# Neural-network predictions for real and hypothetical materials (not simulated directly)

[ML-r2SCAN] Y4GeSe3 (space group Pm-3m), neutral missing selenium atom, Se-rich: formation enthalpy = 4.8 eV
[ML-r²SCAN+U] Fe2CrV3O12 (space group P-1): elastic shear modulus = 51 GPa